According to ML-r2SCAN, orthorhombic Al2 W1 (Pnma) has an estimated bandgap of 0.00 eV. At the ML-r2SCAN level, tetragonal ordered CdTe0.75S0.25 (I-42m) shows an estimated bandgap of 1.10 eV.